Calculated results with some random noise added

monoclinic ZrO$_{2}$, hydrogen-vacancy pair (H$_{\mathrm{i}}$–V$_{\mathrm{Zr}}$) by approximate hybrid DFT (HSE06) (remark: the host may rearrange around v_Zr–H_i(0)) -> transition level above valence band (0/-3) 1.61 eV
corundum (Al$_{2}$O$_{3}$), zinc-carbon pair (Zn$_{\mathrm{Al}}$–C$_{\mathrm{Al}}$) by approximate hybrid DFT (HSE06) (remark: C_Al–Zn_Al(-3) has rearranged away from the named sites; the host may rearrange around C_Al–Zn_Al(-3)) -> transition level above valence band (-2/-3) 6.35 eV
diamond cubic Si (space group Fd-3m), Si vacancy by approximate hybrid DFT (HSE06) -> transition level above valence band (+1/0) -0.2 eV
polar orthorhombic HfO$_{2}$ (space group No. 29), yttrium-titanium pair (Y$_{\mathrm{Hf}}$–Ti$_{\mathrm{Hf}}$) by approximate hybrid DFT (HSE06) -> transition level above valence band (-1/-2) 4.15 eV
3C-SiC, oxygen on the carbon site by approximate hybrid DFT (HSE06) -> transition level above valence band (+1/0) 1.83 eV
beta-Ga2O3 (space group C2/m), F on O's site next to Ti on Ga's site by approximate hybrid DFT (HSE06) -> transition level above valence band (+2/+1) 3.23 eV
monoclinic HfZrO$_{4}$ (space group No. 7), yttrium-nitrogen pair (Y$_{\mathrm{Hf}}$–N$_{\mathrm{O}}$), ordered alloy structure by approximate hybrid DFT (HSE06) (remark: N_O–Y_Hf(+1) is lower with its parts further apart) -> transition level above valence band (+2/+1) 1.99 eV
wurtzite AlN (space group No. 186), zinc-carbon pair (Zn$_{\mathrm{Al}}$–C$_{\mathrm{N}}$) by approximate hybrid DFT (HSE06) (remark: C_N–Zn_Al(+3) has rearranged away from the named sites) -> transition level above valence band (+3/0) 0.57 eV